Estimates from a network trained on simulations (not calculations).

An antimony-on-tin substitution in hexagonal IO6RbSn (P6322, No. 182) was studied in ML-r2SCAN with HSE06 band edges (remark: further charges may be stable), where its ε(+1/0) − Ev equals 3.43 eV. trigonal IrNi8Pd8Pt4Sc3 (P321, No. 150) was studied in ML-r2SCAN, where its predicted electronic band gap equals 0.00 eV. A hydrogen interstitial defect in monoclinic Ag2CdGeSe3Te (Cm, No. 8) was studied in ML-r2SCAN+rVV10 with HSE06 band edges (remark: further charges may be stable), where its ε(+1/0) − Ev equals 0.67 eV. In0.9375Ga0.0625P/In0.4375Al0.0625Ga0.5P on AlAs0.125Sb0.875(001) was studied in ML-HSE06 + spin-orbit coupling (remark: this method failed a lab check), where its conduction-band edge of the second layer above that of the first layer equals 0.14 eV. Within ML-HSE06, monoclinic ErHOSe (C2/m, No. 12) (remark: 4f levels left out) is found to have a predicted electronic band gap of 3.16 eV. CsRbWO2F4 (Ama2) was studied in ML-r2SCAN, where its CBM effective mass equals 12.1 mₑ. Within ML-r2SCAN, tetragonal Cu2LaO4 (I41/a, No. 88) is found to have a direction-averaged coefficient of linear thermal expansion (CLTE) at 300 K of 7.3 ×10⁻⁶ K⁻¹. Within ML-r2SCAN, a neutral Ni vacancy in La2Mg2NiRh2 (Amm2) (Ni-rich) is found to have a defect formation enthalpy ΔHf of 0.63 eV.